Neural-network predictions (not first-principles results)

* TlPbCuSb2S5 (space group P-1), (111) surface: ML-r2SCAN ionization energy 4.72 eV
* Pnma Cr3C2(001) on I-42d AgGaTe2(110): ML-r2SCAN+rVV10 with HSE06 band edges (remark: this method failed a lab check) electron barrier 0.16 eV
* YIn/InAlAs2(001) Schottky junction: ML-r2SCAN interface energy -0.77 J/m²
* Zn (space group Fm-3m), dilute Ir solute: ML-r2SCAN heat of solution from its element -0.64 eV